{"compound": "Nb6Tc7Al", "space_group": "R-3", "system": "(11-20) surface", "method": "ML-DFT-r2SCAN", "work function [eV]": 4.3}
{"compound": "Sr7Hf3Al21B8", "space_group": "I-4", "system": "(210) surface", "method": "ML-DFT-r2SCAN", "work function [eV]": 3.4}